Estimated by a model fitted to DFT

Q: What does surrogate r²SCAN+rVV10 give for InPO<sub>4</sub>(011)/ZnAl<sub>2</sub>Se<sub>4</sub>(100)?
A: The work of separation is 1.41 J/m².